Surrogate-model predictions

Compound & Space group & Case & Method & Result \\
\hline
monoclinic HfO2 & - & complex of the Cd-on-Hf substitution and Mg at a site normally held by Hf at nearest-neighbour separation & ML-estimated HSE06 & fixed-charge binding energy (q = +1) 0.83 eV \\
wurtzite GaN & - & Sn substituting for Ga adjacent to the F interstitial & ML-HSE06 & energy released by the reaction Sn_Ga(+1) + F_i(+1) → Sn_Ga–F_i(+2) -0.59 eV \\
monoclinic ZrO2 & P21/c & vacancy of O next to interstitial Na & ML-estimated HSE06 & binding energy (positive if they attract) (v_O(+2) + Na_i(+1) → v_O–Na_i(+3)) -0.09 eV \\
c-Si & - & interstitial Cr atom immediately neighbouring P on the Si sublattice & surrogate HSE06 & energy released by the reaction P_Si(+1) + Cr_i(+1) → P_Si–Cr_i(+2) -0.44 eV \\